At the ML-r2SCAN level, RhZrGe in P4mm, #99 shows a B of 173 GPa.

At the ML-r2SCAN+rVV10 level, AsP3Se10 in Immm shows a B of 16 GPa.